Surrogate-model predictions.

[ML-r²SCAN with HSE06 band edges] ZnCu2GeS4 (space group Pc), Zn-site Li (LiZn), in the growth that favours it most (remark: further charges may be stable): ΔHf (EF = E_VBM + Eg/2) = -0.09 eV
[ML-r²SCAN+rVV10 with HSE06 band edges] R-3m B13C2(01-12) on R-3m GaGeTe(0001) (remark: this method failed a lab check): n-type barrier height = 0.58 eV
[ML-r²SCAN+rVV10] Pt (111) on HfSi (111) (remark: this method failed a lab check): work of interfacial separation per unit area = 4.75 J m⁻²
[ML-r²SCAN+rVV10] ZrTe3 (001)/LiCl (100), coincidence cell 2 (remark: this method failed a lab check): interface separation energy = 0.23 J m⁻²
[ML-r²SCAN with HSE06 band edges] Ti3SiC2/6H-SiC (0001) contact (remark: this method failed a lab check): n-type barrier height = 0.86 eV
[ML-r²SCAN+rVV10] cubic CdS (100)/AgAlS2 (101) (remark: this method failed a lab check): interface separation energy = 0.93 J m⁻²
[ML-HSE06] Ag4Cl5 (space group P-1): predicted band gap Eg = 0.00 eV
[ML-r²SCAN+U, with HSE06's ε∞] Ca2MnO6H6 (space group P2_1/c): total (electronic + ionic) dielectric constant = 12.1
[ML-r2SCAN] amorphous Sr–Si–O–N (27.3 at.% Sr, 16 at.% Si, 51.6 at.% O and 5.1 at.% N) (remark: a learned potential made the glass): formation energy per atom (ΔEf) = -2.99 eV/atom
[ML-r2SCAN] CrSc2C3 (space group P6_3/mmc): intraband plasma frequency = 2.35 eV
[ML-r²SCAN+rVV10] AlCd2LiTe4 (space group I-42m): effective mass of holes = 0.72 mₑ
[ML-r²SCAN+rVV10] TaCsF6 (space group R-3) (remark: without LO-TO splitting): highest-frequency Γ mode without LO–TO splitting = 681 1/cm